Approximate values from a learned model for materials that may not exist (not calculations).

ML-r2SCAN+rVV10 run on Pm-3m CoGa(110) on Pcca BiGaO3(100) (remark: this method failed a lab check) finished: work of separation per unit area = 1.14 J/m2
ML-r2SCAN+rVV10 run on hexagonal LaCu2(0001) on tetragonal Ga2AsP(100) [zincblende (110)] (remark: this method failed a lab check) finished: work of separation per unit area = 2.01 J/m2
ML-r2SCAN+rVV10 run on hexagonal Ti(10-11) on trigonal PbSb2O6(10-11) (remark: this method failed a lab check) finished: work of separation per unit area = 5.79 J/m2
ML-r2SCAN+rVV10 run on hexagonal CdSe(11-20) on tetragonal AgIn5Se8(001) (remark: this method failed a lab check) finished: work of separation per unit area = 0.33 J/m2